# Surrogate-model predictions for known or invented materials (not simulated directly)

We ran ML-r2SCAN+rVV10 on the (10-1) facet of monoclinic Sb₃AsS₆ in P2₁/m, no. 11 (from the bulk band edges) and found that its ionization potential (IP) is 5.3 eV.
When hexagonal CuAgPdSe₃ in P6₃/mmc, no. 194 is calculated with ML-DFT (r2SCAN), the formation energy from the elements is -0.2 eV/atom.
When Ni3Bi on amorphous Al2O3 is calculated with ML-DFT (r2SCAN) (remark: a learned potential made the glass; this method failed a lab check), the effective work function is 4.2 eV.
We ran ML-DFT (r2SCAN) on Ti solute in Cu at 400 K and found that its Gibbs energy of GB segregation is -0.5 eV.
We ran ML-r2SCAN+rVV10 on Na(110)/MgF₂(110) (rutile type) (remark: this method failed a lab check) and found that its interfacial cleavage energy is 0.5 J m-2.
When 1L-WSSe (S side down) on an IrTe₂ electrode is calculated with ML-r2SCAN+rVV10 with HSE06 band edges (remark: this method failed a lab check), the electron Schottky barrier is 0.8 eV.
We ran an ML model of the study of a defect (r2SCAN+rVV10, against HSE06's band edges) on an Au interstitial (Auᵢ) in cubic MoSeBr in F-43m, no. 216 (remark: further charges may be stable) and found that its ΔHf of the defect at EF = E_VBM + Eg/2 in its most favorable growth limit is 2.2 eV.
When tetragonal FeCo₃Cr₈S₁₆ in P-4m2, no. 115 is calculated with ML-hybrid DFT (HSE06), the predicted E_gap is 1.5 eV.